Calculated results with some random noise added

When mobile interstitial C [-2] in monoclinic HfO2 is calculated with approximate r2SCAN, the migration energy (within the (1 0 0) plane) is 2.1 eV. We ran approximate r2SCAN on the Hf interstitial with charge +2 in zinc-blende InP and found that its migration barrier (in all three dimensions) is 1.44 eV. When La on Al moving with a neighbouring V_Al in the -3 charge state in Al2O3 (C2/m) (θ-phase) is calculated with approximate r2SCAN (remark: The r2SCAN search in the smaller supercell gave a path whose top lies 0.3 eV above this path's highest saddle in that same cell), the migration barrier (along [0 1 0]) is 3.12 eV. We ran approximate r2SCAN on the +2 state of Ca on interstitial sites in GaN (wurtzite) and found that its rate-limiting migration barrier (within the (0 0 1) plane) is 1.13 eV. We ran approximate r2SCAN on Ni_Ti with a neighbouring V_Ti in TiC (Fm-3m) (rock-salt) (remark: The search reached its limit of time before it had tried every likely hop, so a lower path is likelier than usual; The C atoms round a vacancy of Ti can bond to each other in many ways, of which a search meets only some) and found that its migration barrier (in all three dimensions) is 5.9 eV. When Ca(i)(+2) in CdTe (F-43m) (zinc-blende) is calculated with approximate HSE06, the migration barrier (in all three dimensions) is 1.38 eV. We ran approximate r2SCAN on migration of interstitial Sn in Ga2O3 (C2/m) (β-phase, charge +2) and found that its migration barrier (along [0 1 0]) is 0.73 eV. When mobile interstitial S carrying total charge 0 in zinc-blende AlAs is calculated with approximate r2SCAN, the migration barrier (in all three dimensions) is 1.03 eV. We ran approximate r2SCAN on Li interstitial in charge state +1 in Ge (Fd-3m) (diamond-cubic) and found that its migration energy (in all three dimensions) is 0.27 eV. When Ti hopping via vacancies in ZnS (F-43m) (zinc-blende, on Zn's site, paired with a vacancy of Zn, charge 0) is calculated with approximate r2SCAN, the diffusion barrier (in all three dimensions) is 1.57 eV. When mobile interstitial Be, q = +2 in HfSiO4 (I41/amd) (zircon-type) is calculated with approximate r2SCAN, the rate-limiting migration barrier (along [0 0 1]) is 0.14 eV. When mobile interstitial Cr carrying total charge 0 in BAs (zinc-blende) is calculated with approximate r2SCAN (remark: At the highest saddle the closed shell isn't the lowest electronic state; If the spin changes on the way, to 4 unpaired electrons, the barrier in r2SCAN could be as low as 1.86 eV; If the spin changes on the way, to 4 unpaired electrons, the barrier in HSE06 could be as low as 1.51 eV; If the spin changes on the way, to 2 unpaired electrons, the barrier in r2SCAN in the smaller cell could be as low as 2.58 eV), the migration barrier (in all three dimensions) is 3.66 eV. We ran approximate r2SCAN on vacancy-mediated Si diffusion in GaSb (F-43m) (zinc-blende, on Ga's site, paired with a vacancy of Ga, charge -2) and found that its diffusion barrier (in all three dimensions) is 2.53 eV. We ran approximate r2SCAN on Hf(Ga) diffusing via V(Ga) in the -2 charge state in GaAs (F-43m) (zinc-blende) and found that its energy barrier for diffusion (excluding formation) (in all three dimensions) is 2.06 eV. When migration of interstitial fluorine in TiO2 (I41/amd) (anatase, charge -1) is calculated with approximate r2SCAN, the migration barrier (in all three dimensions) is 0.25 eV. We ran approximate r2SCAN on Au(i) carrying total charge -1 in α-quartz SiO2 and found that its migration energy (along [0 0 1]) is 0.51 eV. We ran approximate r2SCAN on nitrogen migration by the interstitial mechanism in NiSi2 (Fm-3m) (fluorite-type) (remark: The final single points moved r2SCAN's barrier by +0.14 eV, so it depends on the k-points, or on which electronic state a run finds) and found that its migration barrier (in all three dimensions) is 0.17 eV. When Te hopping via vacancies in SiC (F-43m) (3C, on Si's site, paired with a vacancy of Si, charge 0) is calculated with approximate r2SCAN (remark: r2SCAN's barrier changed by +0.47 eV from the smaller supercell to the larger, so it may not be converged in the cell's size; The program warned of excitonic_instability at the lowest form or on the highest hop, so an electronic state may not be the lowest; At the highest saddle the closed shell isn't the lowest electronic state), the kinetic barrier to long-range diffusion (in all three dimensions) is 5.92 eV. When interstitially diffusing Ni [0] in Si (diamond-cubic) is calculated with approximate r2SCAN, the migration barrier (in all three dimensions) is 0.09 eV. When the 0 state of interstitial N in InGaAs2 (P-4m2) (ordered zinc-blende, unpaired electrons: 1) is calculated with approximate r2SCAN (remark: In r2SCAN, at the highest saddle, a mostly filled level lies 0.45 eV above the host's conduction edge, so with that method's gap the defect may not hold this charge there), the rate-limiting migration barrier (within the (0 0 1) plane) is 0.95 eV. When the Hf interstitial [+1] in C (Fd-3m) (diamond-cubic, unpaired electrons: 1) is calculated with approximate HSE06 (remark: In r2SCAN a form with the displaced host atom further from the guest, or the host further rearranged, lies up to 1.2 eV below the lowest compact form), the energy barrier for diffusion (excluding formation) (in all three dimensions) is 3.08 eV. We ran approximate r2SCAN on Na on Zn moving with a neighbouring V_Zn in the -3 charge state in ZnO (P63mc) (wurtzite) (remark: The guest and the vacancy have formal charges of one sign, so they may repel, and be kept together only by the definition) and found that its diffusion barrier (within the (0 0 1) plane) is 0.84 eV. When Pt in interstitial configuration in charge state 0 in BN (zinc-blende) is calculated with approximate r2SCAN, the migration barrier (in all three dimensions) is 4.91 eV. When mobile interstitial Mg in charge state +2 in ZnTe (zinc-blende) is calculated with approximate HSE06, the kinetic barrier to long-range diffusion (in all three dimensions) is 0.42 eV.